Machine-learning estimates, not calculations

beta-Si3N4 [P63/m], S on N's site next to interstitial C by ML-estimated HSE06 → binding energy (positive if they attract) (S_N(-1) + C_i(-2) → S_N–C_i(-3)) 0.53 eV